Neural-network predictions:

| Crystal | Method | Remark | Valence band offset ΔE_v (positive if lower in the second layer) [eV] |
|---|---|---|---|
| In0.5Ga0.5As/Al0.375Ga0.625As0.8125Sb0.1875 on In0.5Al0.5As(001) | ML-HSE06+SOC | this method failed a lab check | -0.08 |